# Neural-network predictions for known or invented materials

PuSnO4 (space group C2/c, #15) | ML-r2SCAN (remark: without LO-TO splitting) | top optical phonon 670 cm⁻¹
MgAlCl5·2H2O (space group Imma, #74) | ML-r²SCAN+U (remark: without LO-TO splitting) | top optical phonon 3748 cm⁻¹